Crystal & Space group & Method & Average electron effective mass [m_0] \\
\hline
AlCd$_{2}$NaO$_{4}$ & I$\bar{4}$2m, no. 121 & ML-HSE06 with spin-orbit coupling where it matters, over all directions & 0.32 \\
MnBa$_{3}$O$_{5}$ & I4/mcm, no. 140 & ML-r2SCAN+U & 10.1 \\
Hg$_{4}$YGd$_{2}$LaAs$_{4}$O$_{4}$ & P4mm, no. 99 & ML-DFT (r2SCAN) & 0.148 \\
AgGaV2O7 & P-1 & ML-r2SCAN+U & 5.1 \\
SnGa$_{6}$Te$_{10}$ & C2, no. 5 & ML-r2SCAN+rVV10 & 0.51 \\
PaGaI$_{6}$ & C2/m, no. 12 & ML-r2SCAN+rVV10 & 9.9 \\
Na7Sr28Si7P4S33 & I-4 & ML-DFT (r2SCAN) & 2.40 \\
P$_{4}$H$_{2}$C$_{8}$IN$_{3}$ & R3m, no. 160 & ML-DFT (r2SCAN) & 1.36 \\
MoAcN$_{3}$ & P2$_{1}$/m, no. 11 & ML-DFT (r2SCAN) & 0.83 \\
FrNa4Sm2F15 & P21/c & ML-r2SCAN+U & 20.2 \\
MnBF$_{5}$ & R3, no. 146 & ML-r2SCAN+U & 0.70 \\
Cs6Pd2C5NCl15 & C2/c & ML-r2SCAN+rVV10 & 7.0 \\
Rb2TeS4 & Cc & ML-r2SCAN+rVV10 & 1.15 \\
Ag$_{3}$H$_{9}$C$_{6}$N$_{14}$ & R$\bar{3}$m, no. 166 & ML-r2SCAN+rVV10 & 1.72 \\
Bi$_{2}$BaSb$_{2}$O$_{9}$ & Cmc2$_{1}$, no. 36 & ML-DFT (r2SCAN) & 0.46 \\
Sr$_{4}$Sb$_{2}$SnSe$_{11}$ & Cm, no. 8 & ML-r2SCAN+rVV10 & 0.56 \\
Re$_{4}$Ga$_{3}$Mg$_{2}$Ac$_{3}$N$_{14}$ & P2$_{1}$/c, no. 14 & ML-DFT (r2SCAN) & 1.78 \\
MgCaSr$_{4}$Na$_{2}$Te$_{7}$ & P2$_{1}$/c, no. 14 & ML-r2SCAN+rVV10 & 0.44 \\
Y2Tl6Br3Cl9 & C2 & ML-r2SCAN+rVV10 & 1.03 \\
orthorhombic Mo$_{3}$Al$_{2}$O$_{12}$ & - & ML-DFT (r2SCAN) & 8.9 \\
BiCuTe$_{2}$ & P3m1, no. 156 & ML-r2SCAN+rVV10 & 0.259 \\
SnCu$_{2}$TeS$_{2}$ & Imm2, no. 44 & ML-DFT (r2SCAN) & 0.164 \\
RhLiO$_{2}$ & R$\bar{3}$m, no. 166 & ML-DFT (r2SCAN) & 1.13 \\
C$_{11}$H$_{16}$TcN$_{3}$O$_{6}$S$_{2}$ & P$\bar{1}$, no. 2 & ML-r2SCAN+rVV10 & 12.1 \\